Rough figures, taken from calculations and perturbed at random.

The value we adopt for the approximate r2SCAN (VASP, relaxed) segregation energy from the bulk of the Sb-for-Si substitution at plane 3, site 4 (4-fold coordinated by Si) in a-Ti0.50Si0.50-on-Si contact sample 15 is -0.50 eV.
Entry for Si0.5Ge0.5 contacted by amorphous Ti0.50(Si,Ge)0.50 (sample 2) with B in place of Ge at site 3 of plane 4 (neighboring atoms: 1 Ge, 3 Si): approximate r2SCAN (VASP, relaxed) segregation energy from the bulk = about -0.51 eV.
The segregation energy from the bulk obtained with approximate r2SCAN (VASP, relaxed) for the Sb-for-Si substitution at plane 4, site 1 (4-fold coordinated by Si) in a-Ni0.50Si0.50-on-Si contact sample 1 is about -0.5 eV.
This section concerns Ga replacing Ge at site 3 of an amorphous Ti0.50(Si,Ge)0.50 film in contact with Si0.5Ge0.5 (sample 4, coordination: 4 Ti, 2 Ge, 1 Si), whose segregation energy from the bulk in approximate r2SCAN (Ansatz, unrelaxed, k points: 4) is -0.23 eV.
The entry for an amorphous Ti0.62(Si,Ge)0.38 contact on Si0.5Ge0.5 (sample 3) with the Ge atom at site 3 of layer 3 (coordinated to 1 Ti, 1 Ge and 2 Si) replaced by Se records the approximate HSE06 with spin–orbit coupling segregation energy from the bulk as -2.14 eV.
The segregation energy from the bulk that approximate r2SCAN (VASP, relaxed, force limit: 0.01) assigns to P-doped a-Ti0.50(Si,Ge)0.50/Si0.5Ge0.5 contact sample 6 (dopant on Si site 3, layer 1, coordination: 4 Ti + 2 Si) is about -1.9 eV.
